Machine-learning estimates, not calculations

Within surrogate r2SCAN+rVV10, marcasite-type NiSb2 (101) on bcc V (100) is found to have a separation work of 2.76 J/m^2. Within surrogate r2SCAN+rVV10, rhombohedral Ni3S2 (10-11) on tetragonal PrOI (001) (remark: this method failed a lab check: work of separation) is found to have a separation work of 0.53 J/m^2. Within surrogate r2SCAN+rVV10, orthorhombic Pd3Te2 (010) on fcc Cu (111) is found to have a separation work of 2.18 J/m^2. Aem2 Ta3S2(010) on Fd-3m LaPt2(110) was studied in surrogate r2SCAN+rVV10, where its separation work equals 1.7 J/m^2. Within surrogate r2SCAN+rVV10, cubic ZrIr3 (100) on cubic SnF3 (100) (remark: this method failed a lab check: work of separation) is found to have a separation work of 1.43 J/m^2. P-3m1 HfTe2(0001) on Im-3m Fe(100) was studied in surrogate r2SCAN+rVV10, where its separation work equals 1.05 J/m^2. tetragonal YB4 (100) on antiperovskite Ti3InN (100) was studied in surrogate r2SCAN+rVV10, where its separation work equals 2.7 J/m^2. C15 MgCu2 (100) on trigonal TiSe2 (0001) was studied in surrogate r2SCAN+rVV10, where its separation work equals 1.28 J/m^2. Within surrogate r2SCAN+rVV10, P63/mmc Hf2S(0001) on Fm-3m SrCl2(111) (remark: this method failed a lab check: work of separation) is found to have a separation work of 0.71 J/m^2. Within surrogate r2SCAN+rVV10, cubic ScPt (111) on cubic Cu3Au (111) is found to have a separation work of 2.89 J/m^2. Within surrogate r2SCAN+rVV10, β-Ta2N (10-10) on chalcopyrite CuBS2 (101) (remark: this method failed a lab check: work of separation) is found to have a separation work of 2.76 J/m^2. α-Pt2Si (100) on rhombohedral Cs2O (10-14) was studied in surrogate r2SCAN+rVV10 (remark: this method failed a lab check: work of separation), where its separation work equals 0.93 J/m^2. P42/nmc Nb4O5(100) on Fm-3m Mg2Sn(110) was studied in surrogate r2SCAN+rVV10 (remark: this method failed a lab check: work of separation), where its separation work equals 2.02 J/m^2. Within surrogate r2SCAN+rVV10, orthorhombic PdSi (011) on B2 VTc (111) is found to have a separation work of 4.42 J/m^2. Within surrogate r2SCAN+rVV10, orthorhombic Mo2C (010) on 1T-PtTe2 (0001) is found to have a separation work of 1.92 J/m^2. Within surrogate r2SCAN+rVV10, monoclinic TiO (201) on rhombohedral RbTbSe2 (10-11) (remark: this method failed a lab check: work of separation) is found to have a separation work of 1.13 J/m^2.